# Learned estimates of DFT results for materials that may not exist (not calculations)

When Si0.53La0.39Sr0.08O1.725 glass is calculated with an ML model of a learned potential, the density is 4.25 g/cm³.